# Surrogate-model predictions (not simulated directly)

crystal & space group & case & method & remark & result \\
\hline
orthorhombic Sr$_{12}$PrTh$_{3}$Al$_{3}$Cu$_{9}$ & Cmm2, #35 & - & ML-r2SCAN & - & Drude plasma frequency 1.8 eV \\
glassy Sr$_{10}$Ge$_{63}$S$_{27}$ (at.%) & - & - & ML-r2SCAN & a learned potential made the glass & ε(0) 21 \\
tetragonal KBa$_{2}$Mg$_{2}$Mn$_{3}$Sb$_{5}$ & P4/nmm, #129 & - & ML-r2SCAN+rVV10 & - & compression modulus 35 GPa \\
glassy Si$_{3}$Sb$_{12}$Te$_{56}$Se$_{29}$ (at.%) & - & - & ML-r2SCAN+D3 & a learned potential made the glass & form. energy 0.0 eV/atom \\
hexagonal Ti$_{6}$AlPdS$_{12}$ & P-6m2, #187 & - & ML-r2SCAN & - & formation energy from the elements -1.4 eV/atom \\
tetragonal K$_{3}$Mo$_{2}$Cl$_{7}$ & I4/mmm, #139 & - & ML-HSE06 & - & predicted band-gap energy 3.0 eV \\
C13H9CoNO5 & No. 74 & - & ML-r2SCAN & - & m$_{h}$ 14 m_e \\
NiGeSiO5 & C2/c & (011) surface, from the bulk band edges & ML-r2SCAN & - & ionisation energy 7.5 eV \\
glassy Po$_{43}$Ge$_{9}$P$_{6}$Te$_{42}$ (at.%) & - & - & ML-r2SCAN with HSE06's shift & a learned potential made the glass; this method failed a lab check & predicted Tauc gap energy E$_{T}$ 0.6 eV \\
cubic SrHg(110)/zircon-type HfSiO$_{4}$(110) interface & - & - & ML-r2SCAN+rVV10 & this method failed a lab check & work of separation 1.0 J m-2 \\
Ag(100)/MoSe$_{2}$ monolayer junction & - & - & ML-r2SCAN+rVV10 with HSE06 band edges & this method failed a lab check & barrier height Φ$_{Bn}$ 0.5 eV \\
triclinic RbC$_{4}$O$_{4}$N$_{3}$H$_{2}$ & P-1, #2 & - & ML-r2SCAN & - & optical permittivity ε$_{opt}$ 2.7 \\